Predictions of a model fitted to DFT for materials that may not exist (not calculations).

When a fluorine interstitial (Fᵢ) in monoclinic SrB₂S₄ in No. 14 (in the growth environment that most promotes this defect) is calculated with ML-r2SCAN with HSE06 band edges (remark: further charges may be stable), the formation energy with Fermi level in mid gap is 1.14 eV.